Formula	Space group	Case	Theory	Remark	Result
Ba2La2SrTe2O12	R-3, rhombohedral	-	ML-r²SCAN+U	without LO-TO splitting	top zone-centre optical mode 730 cm⁻¹
Co5Pd2	R-3m, rhombohedral	-	ML-DFT-r2SCAN	-	estimated band gap 0.0 eV
ScSbSe3	R3m, rhombohedral	Ce atom occupying a Sc lattice site, at the allowed chemical potentials that minimize its formation energy	ML-r²SCAN+rVV10 with HSE06 band edges	further charges may be stable	formation energy with the Fermi level at midgap 0.7 eV
Al4GeO8	C2/m, monoclinic	O interstitial	ML-DFT-HSE06	further charges may be stable	(+1/0) thermodynamic transition level above the valence band edge 1.3 eV
rhombohedral Sb(01-15)/tetragonal ZrO2(001) Schottky contact, coincidence cell 2	-	-	ML-r²SCAN+rVV10 with HSE06 band edges	this method failed a lab check	electron injection barrier 1.3 eV
amorphous In21Sr21Se58	-	-	ML-r²SCAN+rVV10	a learned potential made the glass	energy of formation ΔE_f -1.1 eV/atom
Al0.0625Ga0.9375As0.5P0.5/AlP0.4375As0.5625 heterojunction on a (001) GaAs0.875P0.125 substrate	-	-	ML-HSE06 with spin–orbit coupling	this method failed a lab check	conduction band offset (AlAs0.5625P0.4375 relative to Al0.0625Ga0.9375As0.5P0.5) -0.4 eV
non-crystalline hafnium zirconium oxynitride (Hf0.73Zr0.27O1.405N0.396)	-	-	ML-r²SCAN+rVV10	a learned potential made the glass	energy of formation ΔE_f -3.2 eV/atom
BaGe4O9	Pmmn, orthorhombic	Co atom occupying an O lattice site	ML-DFT-HSE06	further charges may be stable	(+1/0) thermodynamic transition level above the valence band edge 3.1 eV
KLiH4Se2IBr	Pmma, orthorhombic	-	ML-r²SCAN and r²SCAN+rVV10	-	high-frequency dielectric constant 3.0
InGa2F9	P-3c1, trigonal	(10-10) facet	ML-DFT-r2SCAN	-	ionization energy 10.0 eV
Cu(001) on LiF(110) (rock salt structure)	-	-	ML-r²SCAN+rVV10	this method failed a lab check	ideal work of separation (W_sep) 0.6 J m-2
interface between Ni and CdS(000-1)	-	-	ML-DFT-r2SCAN	-	energy per unit interface area 0.9 J m-2
KIn5S8	C2/m	(20-1) surface	ML-DFT-r2SCAN	-	ionization energy 5.3 eV
PtC	R3m	-	ML-DFT-r2SCAN	-	formation energy 0.2 eV/atom
Ba2Ti3Cd2O10	I4/mmm, tetragonal	-	ML-DFT-r2SCAN	without LO-TO splitting	top zone-centre optical mode 771 cm⁻¹
Co2GaGe	P4/mmm, tetragonal	-	ML-DFT-r2SCAN	-	formation energy 0.0 eV/atom
non-crystalline Ga0.51Zn0.49Ox	-	-	ML-r²SCAN+rVV10	a learned potential made the glass	energy of formation ΔE_f -1.8 eV/atom
a-Co0.71Si0.19B0.1	-	-	ML-DFT-r2SCAN	a learned potential made the glass; the modulus is about 15% above a fully relaxed glass's	Young's modulus E 178 GPa
Zr2TaRu	Imm2, orthorhombic	(101) facet	ML-DFT-r2SCAN	-	work function 3.5 eV
YMgAlGeO6	Ibca, orthorhombic	-	ML-DFT-r2SCAN	-	conduction-band effective mass 0.4 m_e
TmVO4	C2/c, monoclinic	-	ML-DFT-r2SCAN	-	isotopically pure average lattice thermal conductivity at 300 K (r2SCAN, BTE) 6 W/(m·K)
Ca2Ge3O8	R-3m	-	ML-DFT-HSE06	-	estimated band gap 5.0 eV
cubic NbN(100)/cubic BaO(100) Schottky contact, coincidence cell 2	-	-	ML-r²SCAN+rVV10 with HSE06 band edges	this method failed a lab check	electron injection barrier 0.3 eV